ML estimates for real and hypothetical materials (not first-principles results):

SrMgSbCl (R-3m, no. 166) was studied in ML-r2SCAN+rVV10, where its mean lattice thermal conductivity with one isotope of each element at 300 K by the Boltzmann equation in r2SCAN equals 2.81 W/(m K).
Within ML-r2SCAN+U, ScRuSbO6 (P4/mmm) (at 300 K) is found to have an isotopically pure lattice thermal conductivity of 26.7 W/(m K).
Within ML-r2SCAN+rVV10, orthorhombic BaPdS2(110) grown on orthorhombic Nd2S3(100) (remark: this method failed a lab check) is found to have a work of separation of 0.52 J/m².
Au2Bi on ZnTe(001) was studied in ML-r2SCAN meta-GGA, where its interface energy equals 0.42 J/m².